Output of a DFT surrogate (not calculations)

When Ba2(O2)F2 (space group C2/m) is calculated with ML-r²SCAN, the ion-clamped dielectric constant (r²SCAN) is 2.73.

When CuGaMo$_{2}$O$_{8}$ (space group P2/c) is calculated with ML-r²SCAN, the ion-clamped dielectric constant is 10.5.